Estimated by a model fitted to DFT

ML-estimated HSE06 predicts that the Br_O–Mg_Hf pair in ferroelectric orthorhombic hafnia has a binding energy ((Br_O–Mg_Hf)′′′ from Br_O′ + Mg_Hf′′, positive if bound) of 0.52 eV. ML-predicted HSE06 gives the W_In–C_i pair in bixbyite indium(III) oxide a binding energy (neutral pair from neutral constituents, positive if bound) of 1.76 eV. surrogate HSE06 gives the Li_Si–Sn_Si pair in silicon-I a binding energy (neutral pair from neutral constituents, positive if bound) of 0.66 eV. estimated HSE06 gives the Be_i–Na_i pair in zinc-blende GeSi (alloy in an ordered configuration) a binding energy (neutral pair from neutral constituents, positive if bound) of 0.33 eV.